Machine-learning estimates, not calculations

Compound; Method; Remark; Result
hexagonal hafnium(10-10) on a cubic HfRu(110) substrate; ML-predicted r²SCAN+rVV10; -; separation work 4.02 J m⁻²
P63/mmc Ru(10-10) on P63/mmc Mg(10-10); ML-predicted r²SCAN+rVV10; -; separation work 3.41 J m⁻²
monoclinic barium bismuthate (10-1) on an antifluorite magnesium silicide (110) substrate; ML-predicted r²SCAN+rVV10; -; separation work 3.03 J m⁻²
tetragonal tin(100) on a rhombohedral indium fluoride (0001) substrate; ML-predicted r²SCAN+rVV10; this method failed a lab check: work of separation; separation work 0.53 J m⁻²
hexagonal Hf5Si3(10-10) on a cubic Ca3SnO(110) substrate; ML-predicted r²SCAN+rVV10; this method failed a lab check: work of separation; separation work 1.25 J m⁻²
rhombohedral Ti5Al2C3(0001) on a fcc platinum(100) substrate; ML-predicted r²SCAN+rVV10; -; separation work 6.27 J m⁻²
bcc tungsten(110) on an orthorhombic gadolinium aluminate (100) substrate; ML-predicted r²SCAN+rVV10; this method failed a lab check: work of separation; separation work 2.17 J m⁻²
Cmcm Pd3S(001) on Pm-3m BaZrO3(110); ML-predicted r²SCAN+rVV10; this method failed a lab check: work of separation; separation work 0.93 J m⁻²
P63/mmc Zr(0001) on I4/mmm Bi2O2Se(101); ML-predicted r²SCAN+rVV10; this method failed a lab check: work of separation; separation work 4.53 J m⁻²
B2 YAg(100) on a cubic indium phosphide (100) substrate; ML-predicted r²SCAN+rVV10; this method failed a lab check: work of separation; separation work 3.16 J m⁻²
hexagonal Pt2B(10-10) on a cubic magnesium aluminate (111) substrate; ML-predicted r²SCAN+rVV10; this method failed a lab check: work of separation; separation work 2.89 J m⁻²
Pnma MoGe2(001) on Fm-3m ScSb(100); ML-predicted r²SCAN+rVV10; -; separation work 1.78 J m⁻²
tetragonal zirconium dihydride (101) on an orthorhombic ruthenium diantimonide (010) substrate; ML-predicted r²SCAN+rVV10; this method failed a lab check: work of separation; separation work 1.58 J m⁻²
Fm-3m Al(110) on P63/mmc La(0001); ML-predicted r²SCAN+rVV10; -; separation work 2.16 J m⁻²
molybdenum mononitride (10−11) with a zirconium(0001) overlayer; ML-predicted r²SCAN+rVV10; this method has passed no lab check, and failed one on pairs that react; ideal work of separation (W_sep) 4.5 J m⁻²
cubic yttrium nitride (100) on a cubic lithium bromide (100) substrate; ML-predicted r²SCAN+rVV10; -; separation work 0.41 J m⁻²
orthorhombic Pt2Ge3(100) on a cubic V3Sn(111) substrate; ML-predicted r²SCAN+rVV10; -; separation work 4.22 J m⁻²
tetragonal ditungsten boride (211) on a hexagonal tungsten carbide (10-10) substrate; ML-predicted r²SCAN+rVV10; -; separation work 5.38 J m⁻²
C49 zirconium disilicide (001) on a tetragonal Hf3Ge2(100) substrate; ML-predicted r²SCAN+rVV10; -; separation work 3.81 J m⁻²
tetragonal dinickel boride (110) on a monoclinic Ni3Sn4(20-1) substrate; ML-predicted r²SCAN+rVV10; -; separation work 3.33 J m⁻²
tetragonal Pt3Ge(101) on a hexagonal tantalum disulfide (0001) substrate; ML-predicted r²SCAN+rVV10; -; separation work 1.81 J m⁻²
hexagonal Ti2GaC(0001) on a hexagonal Ta2AlC(0001) substrate; ML-predicted r²SCAN+rVV10; -; separation work 5.7 J m⁻²
zircon-type calcium chromate (100) on a trigonal InSiTe3(0001) substrate; ML-predicted r²SCAN+rVV10; -; separation work 0.31 J m⁻²
rock-salt holmium monosulfide (100) on a fcc copper(100) substrate; ML-predicted r²SCAN+rVV10; -; separation work 1.72 J m⁻²
oP10-CrB4(001) on a hexagonal technetium(0001) substrate; ML-predicted r²SCAN+rVV10; -; separation work 5.31 J m⁻²
tetragonal boron arsenate (100) on a cubic rubidium calcium fluoride (100) substrate; ML-predicted r²SCAN+rVV10; -; separation work 0.36 J m⁻²
I4/mmm HfH2(101) on I4/mmm Gd2BiO2(001); ML-predicted r²SCAN+rVV10; -; separation work 1.7 J m⁻²
bcc tungsten(100) on an α2-Ti3Al(0001) substrate; ML-predicted r²SCAN+rVV10; -; separation work 5.13 J m⁻²
osmium dioxide (110) with a cerium(001) overlayer; ML-predicted r²SCAN+rVV10; this method has passed no lab check, and failed one on pairs that react; ideal work of separation (W_sep) 5.34 J m⁻²
cubic HfW2(100) on a tetragonal Cr5B3(001) substrate; ML-predicted r²SCAN+rVV10; -; separation work 5.82 J m⁻²
α-Ti3AlC2(0001) on a cuprite cuprous oxide (111) substrate; ML-predicted r²SCAN+rVV10; this method failed a lab check: work of separation; separation work 4.41 J m⁻²
cubic Cu3Au(111) on a cubic LaMg2(111) substrate; ML-predicted r²SCAN+rVV10; -; separation work 2.46 J m⁻²